Surrogate-model predictions for materials that may not exist (not calculations).

ML-r2SCAN+rVV10 shifted to the HSE06 gap run on MgHfSe3 (Cmc21, orthorhombic) finished: refractive index for 589 nm light polarised parallel to the c-axis = 3.0
ML-r2SCAN+U shifted to the HSE06 gap run on MnU(BO3)2 (R-3, rhombohedral) finished: refractive index for 589 nm light polarised parallel to the c-axis = 1.9